Estimates for ideal, clean interfaces

Au (111)–LaGaO3 (120) (orthorhombic perovskite type) interface by surrogate r2SCAN+rVV10 (remark: this method failed a lab check: a work of adhesion's change between two substrates) => work of separation 0.87 J/m²
Ibam Ti6Ge5 (010) on an I4/mcm Fe2B (001) substrate by surrogate r2SCAN+rVV10 => work of separation 3.95 J/m²
Tl (0001)–LaAlO3 (11−20) (rhombohedral perovskite type) interface by surrogate r2SCAN+rVV10 (remark: this method failed a lab check: a work of adhesion's change between two substrates) => work of separation 0.5 J/m²
Pm-3m LaPb3 (100) on a P6/mmm ScB2 (10-11) substrate by surrogate r2SCAN+rVV10 => work of separation 1.83 J/m²
Pnnm CuSe2 (101) on a P6_3/mmc Hf (0001) substrate by surrogate r2SCAN+rVV10 => work of separation 4.18 J/m²
RuAl (110)–Na2O (110) (antifluorite type) interface by surrogate r2SCAN+rVV10 (remark: this method failed a lab check: a work of adhesion's change between two substrates) => work of separation 1.33 J/m²
I4/m Ti5Te4 (100) on a P2_1/c La2SiO5 (10-1) substrate by surrogate r2SCAN+rVV10 (remark: this method failed a lab check: work of separation) => work of separation 0.6 J/m²
P4/mmm Ba2Nb5O9 (001) on a Fm-3m GdSb (100) substrate by surrogate r2SCAN+rVV10 => work of separation 1.51 J/m²
P4/mmm CuAu (001) on a Pm-3m LaB6 (111) substrate by surrogate r2SCAN+rVV10 => work of separation 2.43 J/m²
Pm-3m ScPt (110) on a Fm-3m YB12 (111) substrate by surrogate r2SCAN+rVV10 => work of separation 3.91 J/m²
Pnma BaH2 (001) on a P-3m1 La2O3 (0001) substrate by surrogate r2SCAN+rVV10 => work of separation 0.84 J/m²
I-42d ZnSiAs2 (110) on a P-3m1 ZrSe2 (0001) substrate by surrogate r2SCAN+rVV10 => work of separation 0.22 J/m²
R-3m CuRhO2(10-14) on Fm-3m ZrO2(110) by surrogate r2SCAN+rVV10 => work of separation 1.03 J/m²
CuPd(110) on V-ended V2AlC(0001) (211 MAX structure) by surrogate r2SCAN+rVV10 (remark: this method has passed no lab check, and failed one on pairs that react) => work of separation 4.7 J/m²
Pnma ZrGe (010) on a P2_1/c Pd7Se2 (10-1) substrate by surrogate r2SCAN+rVV10 => work of separation 3.46 J/m²
P6_3/mmc C (0001) on a Fm-3m GeTe (110) substrate by surrogate r2SCAN+rVV10 (remark: this method failed a lab check: work of separation) => work of separation 0.34 J/m²